Surrogate-model predictions

* 4H-SiC, interstitial lithium beside a vacancy on the silicon site: ML-estimated HSE06 pair binding energy (v_Si(0) + Li_i(+1) → v_Si–Li_i(+1)) 1.35 eV